These calculated values have been blurred a little, so none is exact.

This section concerns the Cl–vacancy complex (Cl_{S}–v_{S}) in 2H-molybdenum disulfide (P63/mmc, #194), whose binding energy (positive if they attract) (between neutral defects) in approximate HSE06 is 1.07 eV.
If you need the electron barrier from the lower sheet into the upper for monolayer Bi2Te3 stacked on monolayer PbI2, approximate r²SCAN+rVV10 with HSE06 band edges gives -1.2 eV.
Approximate HSE06 | Ca migration by the interstitial mechanism in Si (Fd-3m, diamond-cubic, charge +2) | migration barrier (in all three dimensions) | 1.28 eV
The approximate HSE06 prediction for the metastable transition level below conduction band (+6/+5) of the N–H complex (N_{O}–H_{i}) in polar orthorhombic hafnium oxide (Pca21, #29) (remark: the host may rearrange around N_O–H_i(+6); N_O–H_i(+6) may not be converged) is 5.24 eV.
Approximate r2SCAN puts the lowest energy found relative to the nearest pair (charge 0, 3.23 Å apart) for the S–Zn complex (S_{N}–Zn_{Ga}) in wurtzite gallium nitride (P63mc, #186) at 0.5 eV.
Question: For CrGeTe3(0001) deposited on CaMg2Sb2(0001), what is the valence offset (film less substrate) in approximate r²SCAN+rVV10 with HSE06 band edges? Answer: -0.55 eV.
Going by approximate HSE06, the migration barrier (in all three dimensions) for O_{i} migration in cadmium telluride (F-43m, #216, zinc-blende, charge state 0) should be about 0.7 eV.
Approximate HSE06 | C on S's site next to O on S's site in 2H-MoS2 (P63/mmc) (remark: C_S–O_S(0) has its parts in two layers) | binding energy (positive if they attract) (between neutral defects) | -0.16 eV
Density functional theory with approximate HSE06 + spin-orbit coupling puts the electron barrier from the first layer into the second for the junction between In0.875Al0.125Sb and In0.6875Ga0.3125Sb on a (001) In0.875Al0.125Sb substrate (remark: a layer has next to no gap) at -0.4 eV.
Our approximate r2SCAN estimate of the transition level above valence band (0/-1) for N on O's site in rhombohedral LaAlO3 (R-3c) is 1.20 eV.
For Mo0.5W0.5Te2 on HfSeS, the electron barrier from the lower sheet into the upper at the approximate r²SCAN+rVV10 with HSE06 band edges level of theory is about 0.63 eV.
Within approximate r2SCAN, the migration barrier (within the (0 0 1) plane) for H_{i} migration in beryllium oxide (P63mc, #186, wurtzite, charge state -1) comes to about 1.48 eV.
Here the migration barrier (within the (0 0 1) plane) for Li_{i} migration in tungsten disulfide (P63/mmc, #194, bulk 2H, charge state +1) is given by approximate HSE06 as about 0.38 eV.
Approximate r2SCAN | Zr migration by the vacancy mechanism in GeO2 (P42/mnm, rutile, on Ge's site, paired with a vacancy of Ge, charge -4) | migration barrier (along [1 1 0]) | about 3.06 eV
The hole barrier obtained with approximate r²SCAN+rVV10 with HSE06 band edges for the Pd2B(110)/SrMg2N2(0001) contact (remark: this method failed a lab check: a barrier's change between two metals on one substrate) is 0.79 eV.
